Approximate values from a learned model for materials that may not exist (not simulated directly).

Calculations on 1L bismuth oxybromide supported on nickel ditelluride with ML-r2SCAN+rVV10 with HSE06 band edges (remark: this method failed a lab check) yield a Schottky barrier Φ_n of -0.15 eV.
Calculations on PbHf0.25Ti0.75O3/Sr0.5Pb0.5Hf0.25Ti0.75O3 on LaGa0.25Sc0.75O3(001) with an ML model of a dielectric-dependent hybrid with spin–orbit coupling (remark: this method failed a lab check) yield a CBM of the second layer relative to the first layer of 0.16 eV.
With ML-HSE06, we obtain for Ca on Cu's site in CuPN2 (I-42d) (remark: further charges may be stable) a (0/+) CTL above the VBM of 3.28 eV.
With ML-r2SCAN+rVV10 with HSE06 band edges, we obtain for a magnesium bromide (0001) [P-3m1]/carbon(110) [Fd-3m] junction a VBM of the film relative to the substrate of -1.16 eV.
With ML-r2SCAN, we obtain for the (130) surface of CuZnFeS3 (C2221) an IP of 5.73 eV.
With ML-HSE06, we obtain for Ba5Bi2OTe (F-43m, cubic) a high-frequency dielectric constant of 7.68.
Calculations on KTbS2(10-14) [R-3m]/germanium nitride (10-10) [P31c] with ML-r2SCAN+rVV10 (remark: this method failed a lab check) yield a separation work of 1.29 J m-2.
Calculations on the Sb–Te antisite pair in antimony telluride (Sb2Te3) (R-3m, rhombohedral) (charge: 0) with ML-r2SCAN+rVV10 yield a total energy change on exchanging the positions of two nearby atoms of 0.86 eV.
With ML-r2SCAN, we obtain for the hafnium monosilicide/gallium phosphide (100) metal-semiconductor junction an interfacial energy of 0.76 J m-2.
With ML-HSE06 with spin–orbit coupling, we obtain for the Si0.78125Ge0.21875/Si0.6875Ge0.1875Sn0.125 heterojunction, (001) orientation, at the in-plane lattice constant of Si0.25Ge0.75 (remark: this method failed a lab check) a CBM of the second layer relative to the first layer of 0.26 eV.
Calculations on La5Ni3Ge4Pt (C2/m) with ML-r2SCAN yield a predicted energy band gap of 0.00 eV.
With ML-r2SCAN, we obtain for an amorphous SiO2/HfO2 stack with an oxide layer whose cations are 50% polonium and 50% tantalum (remark: a learned potential made the glass; this method failed a lab check; the HfO2 is largely crystalline) a V_th shift of -0.803 V.